# Neural-network predictions for possibly hypothetical materials (not first-principles results)

With ML-DFT-r2SCAN, we obtain for Ni₅Fe₃ in Cmmm an intraband plasma frequency of 6.4 eV.
With ML-r²SCAN+rVV10, we obtain for CaS (100) (Fm-3m) with a SrGa₄ (101) (I4/mmm) overlayer (remark: this method failed a lab check) a work of separation W_sep of 0.7 J m-2.
With an ML model of a dielectric-dependent hybrid with spin–orbit coupling, we obtain for PbHfO3/BaZr0.5Sn0.5O3 on SrHf0.75Sn0.25O3(001) (remark: this method failed a lab check) a conduction band offset (BaZr₀.₅Sn₀.₅O₃ relative to PbHfO₃) of 2.0 eV.
Calculations on Pnna GeAsSe(001) on P21/m Zn3Mo2O9(001), fit 3 with ML-r²SCAN+rVV10 with HSE06 band edges yield a valence band offset (GeAsSe relative to Zn₃Mo₂O₉) of 0.9 eV.
Calculations on a (100)-oriented Sc₄SiAsIrAu surface in Cmcm with ML-DFT-r2SCAN yield a vacuum work function of 3.9 eV.
With ML-r²SCAN+D3, we obtain for amorphous Ga32S68 (remark: a learned potential made the glass) an estimated band gap excluding tail states of 2.0 eV.
With ML-DFT-r2SCAN, we obtain for the HfSiO₄/HfPd interface (remark: a learned potential made the glass; this method failed a lab check) an EWF of 4.0 eV.
Calculations on a (010)-oriented CuBaP₂O₇ surface in P-1 (from the bulk band edges) with ML-DFT-r2SCAN yield an IP of 6.5 eV.
With ML-r²SCAN+rVV10, we obtain for R-3m GeSb2Te4(0001) on P63mc InN(10-10) (remark: this method failed a lab check) a work of separation W_sep of 0.8 J m-2.
With ML-HSE06 with spin–orbit coupling, we obtain for the AlAs–In₀.₁₂₅Al₀.₆₈₇₅Ga₀.₁₈₇₅As₀.₅₆₂₅Sb₀.₄₃₇₅ heterointerface (substrate: GaAs₀.₉₃₇₅Sb₀.₀₆₂₅(001)) (remark: this method failed a lab check) a valence band offset (AlAs relative to In₀.₁₂₅Al₀.₆₈₇₅Ga₀.₁₈₇₅As₀.₅₆₂₅Sb₀.₄₃₇₅) of -0.9 eV.
With ML-r²SCAN+U, we obtain for Cr₃ScFe₄Sb₄O₁₆ in P2 a formation energy of -1.9 eV atom⁻¹.
With ML-DFT-r2SCAN, we obtain for a (10-1)-oriented BiAcRa₂O₆ surface in P2₁ (from the bulk band edges) an IP of 4.7 eV.
With ML-r²SCAN+rVV10 with HSE06 band edges, we obtain for AlInN₂ (100) (Pmc2₁) [wurtzite (11-20)] covered by CaPtF₆ (11-20) (R-3) a valence band offset (CaPtF₆ relative to AlInN₂) of -2.4 eV.
Calculations on Co₃O₄ (100) (Fd-3m) with a Pt₂Si (112) (I4/mmm) overlayer with ML-r²SCAN+rVV10 (remark: this method failed a lab check) yield a work of separation W_sep of 2.4 J m-2.
With ML-r²SCAN+rVV10 with HSE06 band edges, we obtain for Fm-3m TiC(100) on Cmc21 Si2N2O(110) (remark: this method failed a lab check) an n-type Schottky barrier of 4.4 eV.
Calculations on Sr migration by the interstitial mechanism in SrAl2O4 in P6322 (charge: 2, path: the easiest) with ML-HSE06 on a learned potential's paths yield an activation barrier for hopping of 1.1 eV.